Neural-network predictions for real and hypothetical materials (not first-principles results).

| Crystal | Symmetry | Method | Result |
|---|---|---|---|
| (1 1 0) Pd₂ZnIr surface | Fm-3m, No. 225 | an ML model of the study of adsorption in HSE06 (starting from r2SCAN's structures) | hybrid-DFT (HSE06) adsorption energy for *H -0.77 eV |
| SnBr₂ | P4₁2₁2, No. 92 | ML-r2SCAN | ε(0) 23.3 |
| InSnBi | I41md | ML-r2SCAN | formation energy from the elements 0.04 eV/atom |
| Ag (001)/scheelite-structured PbWO₄ (001) interface | - | ML-r2SCAN+rVV10 with HSE06 band edges | φ_Bn 1.09 eV |